| formula | theory | remark | result |
|---|---|---|---|
| Ga0.125In0.875As/Al0.875In0.125As heterojunction, strained to GaSb (110) | ML-HSE06 + SOC | this method failed a lab check | ΔE_c (In0.125Al0.875As relative to In0.875Ga0.125As) 0.84 eV |
| In0.5Ga0.5P/Al0.75Ga0.25As0.75P0.25 on In0.75Al0.25P(001) | ML-HSE06 + SOC | this method failed a lab check | ΔE_c (Al0.75Ga0.25As0.75P0.25 relative to In0.5Ga0.5P) 0.02 eV |
| Ga0.5625In0.4375As/Cd0.75Zn0.25S heterojunction, strained to AlP (110) | ML-HSE06 + SOC | this method failed a lab check | ΔE_c (Zn0.25Cd0.75S relative to In0.4375Ga0.5625As) -0.06 eV |
| Zn0.4375Mg0.5625Se/In0.6875Al0.0625Ga0.25As on AlAs(001) | ML-HSE06 + SOC | this method failed a lab check | ΔE_c (In0.6875Al0.0625Ga0.25As relative to Zn0.4375Mg0.5625Se) -0.74 eV |
| In0.6875Al0.125Ga0.1875As/Cd0.6875Mg0.3125S0.625Se0.375 on InP(001) | ML-HSE06 + SOC | this method failed a lab check | ΔE_c (Cd0.6875Mg0.3125S0.625Se0.375 relative to In0.6875Al0.125Ga0.1875As) 0.26 eV |
| MgSe0.4375S0.5625/CdTe0.125Se0.875 heterojunction, strained to Zn0.25Cd0.75Se (001) | ML-HSE06 + SOC | this method failed a lab check | ΔE_c (CdSe0.875Te0.125 relative to MgS0.5625Se0.4375) -1.32 eV |
| In0.625Ga0.375As0.8125P0.1875/Si0.0625Ge0.9375 on GaAs(001) | ML-HSE06 + SOC | this method failed a lab check | ΔE_c (Si0.0625Ge0.9375 relative to In0.625Ga0.375As0.8125P0.1875) 0.34 eV |
| MgTe0.875Se0.125/AlSb heterojunction, strained to ZnTe (110) | ML-HSE06 + SOC | this method failed a lab check | ΔE_c (AlSb relative to MgSe0.125Te0.875) -0.16 eV |
| Al0.1875Ga0.8125As0.3125Sb0.6875/In0.0625Ga0.9375As0.0625Sb0.9375 heterojunction, strained to InAs (001) | ML-HSE06 + SOC | this method failed a lab check | ΔE_c (In0.0625Ga0.9375As0.0625Sb0.9375 relative to Al0.1875Ga0.8125As0.3125Sb0.6875) 0.05 eV |
| Ge/In0.1875Al0.8125As0.875Sb0.125 heterojunction, strained to Si0.955Ge0.045 (110) | ML-HSE06 + SOC | this method failed a lab check | ΔE_c (In0.1875Al0.8125As0.875Sb0.125 relative to Ge) -0.28 eV |
| Cd0.5625Zn0.4375Se/MgTe0.125Se0.875 heterojunction, strained to Zn0.375Cd0.625Se (001) | ML-HSE06 + SOC | this method failed a lab check | ΔE_c (MgSe0.875Te0.125 relative to Zn0.4375Cd0.5625Se) 0.99 eV |
| GaP/In0.6875Al0.3125As on InP(001) | ML-HSE06 + SOC | this method failed a lab check | ΔE_c (In0.6875Al0.3125As relative to GaP) -0.06 eV |
| GaSb/In0.3125Ga0.6875As0.0625Sb0.9375 heterojunction, strained to InP (001) | ML-HSE06 + SOC | this method failed a lab check | ΔE_c (In0.3125Ga0.6875As0.0625Sb0.9375 relative to GaSb) -0.23 eV |
| In0.25Ga0.75P0.1875Sb0.8125/In0.1875Ga0.8125As0.5625Sb0.4375 heterojunction, strained to Zn0.625Cd0.375Se (001) | ML-HSE06 + SOC | this method failed a lab check | ΔE_c (In0.1875Ga0.8125As0.5625Sb0.4375 relative to In0.25Ga0.75P0.1875Sb0.8125) -0.29 eV |
| In0.0625Al0.125Ga0.8125As0.3125P0.6875/In0.5Al0.1875Ga0.3125As heterojunction, strained to AlP (001) | ML-HSE06 + SOC | this method failed a lab check | ΔE_c (In0.5Al0.1875Ga0.3125As relative to In0.0625Al0.125Ga0.8125As0.3125P0.6875) -0.43 eV |
| CdSe/In0.5Ga0.5As on InP(110) | ML-HSE06 + SOC | this method failed a lab check | ΔE_c (In0.5Ga0.5As relative to CdSe) 0.00 eV |
| AlP0.125As0.875/GaP0.75As0.25 heterojunction, strained to In0.4375Al0.5625As (110) | ML-HSE06 + SOC | this method failed a lab check | ΔE_c (GaAs0.25P0.75 relative to AlAs0.875P0.125) -0.34 eV |
| GaSb/Al0.9375In0.0625As heterojunction, strained to InP (001) | ML-HSE06 + SOC | this method failed a lab check | ΔE_c (In0.0625Al0.9375As relative to GaSb) -0.25 eV |
| Zn0.125Mg0.875S0.6875Se0.3125/GaP heterojunction, strained to ZnSe (001) | ML-HSE06 + SOC | this method failed a lab check | ΔE_c (GaP relative to Zn0.125Mg0.875S0.6875Se0.3125) -0.34 eV |
| Ga0.4375Al0.5625N/ZnO heterojunction, strained to GaN (10−10) | ML-HSE06 + SOC | this method failed a lab check | ΔE_c (ZnO relative to Al0.5625Ga0.4375N) -0.94 eV |
| Ge/Al0.25In0.75As heterojunction, strained to Si0.5Ge0.5 (001) | ML-HSE06 + SOC | this method failed a lab check | ΔE_c (In0.75Al0.25As relative to Ge) -0.27 eV |
| Hg0.1875Mg0.8125Se0.5625Te0.4375/In0.5625Al0.3125Ga0.125As on In0.6875Ga0.3125As(001) | ML-HSE06 + SOC | this method failed a lab check | ΔE_c (In0.5625Al0.3125Ga0.125As relative to Hg0.1875Mg0.8125Se0.5625Te0.4375) -0.45 eV |
| Zn0.8125Mg0.1875Se0.4375Te0.5625/In0.0625Ga0.9375P0.5Sb0.5 on AlAs0.625Sb0.375(001) | ML-HSE06 + SOC | this method failed a lab check | ΔE_c (In0.0625Ga0.9375P0.5Sb0.5 relative to Zn0.8125Mg0.1875Se0.4375Te0.5625) -0.22 eV |
| In0.8125Ga0.1875As/Al0.75Ga0.25As0.625P0.375 on InP(001) | ML-HSE06 + SOC | this method failed a lab check | ΔE_c (Al0.75Ga0.25As0.625P0.375 relative to In0.8125Ga0.1875As) 0.67 eV |
| InP/MgTe0.5625S0.4375 heterojunction, strained to MgSe (001) | ML-HSE06 + SOC | this method failed a lab check | ΔE_c (MgS0.4375Te0.5625 relative to InP) 1.03 eV |
| Zn0.6875Mg0.3125O/Al0.9375In0.0625N heterojunction, strained to Al0.1875Ga0.8125N (0001) | ML-HSE06 + SOC | this method failed a lab check | ΔE_c (In0.0625Al0.9375N relative to Mg0.3125Zn0.6875O) 0.94 eV |
| In0.5Al0.3125Ga0.1875As/Al0.375Ga0.625As0.1875P0.8125 heterojunction, strained to AlAs0.25P0.75 (001) | ML-HSE06 + SOC | this method failed a lab check | ΔE_c (Al0.375Ga0.625As0.1875P0.8125 relative to In0.5Al0.3125Ga0.1875As) 0.19 eV |
| Hg0.375Cd0.625S/GaAs0.4375Sb0.5625 on InP(001) | ML-HSE06 + SOC | this method failed a lab check | ΔE_c (GaAs0.4375Sb0.5625 relative to Hg0.375Cd0.625S) 0.76 eV |
| Al0.8125In0.1875N/Ga0.8125Al0.1875N heterojunction, strained to GaN (0001) | ML-HSE06 + SOC | this method failed a lab check | ΔE_c (Al0.1875Ga0.8125N relative to In0.1875Al0.8125N) -0.11 eV |
| AlSb0.875As0.125/InAs heterojunction, strained to InP (110) | ML-HSE06 + SOC | this method failed a lab check | ΔE_c (InAs relative to AlAs0.125Sb0.875) -0.85 eV |
| Ga0.8125In0.1875As/GaSb0.875As0.125 heterojunction, strained to In0.1875Ga0.8125As (001) | ML-HSE06 + SOC | this method failed a lab check | ΔE_c (GaAs0.125Sb0.875 relative to In0.1875Ga0.8125As) 0.51 eV |
| InAs/AlSb0.25As0.75 heterojunction, strained to GaAs (001) | ML-HSE06 + SOC | this method failed a lab check | ΔE_c (AlAs0.75Sb0.25 relative to InAs) 0.71 eV |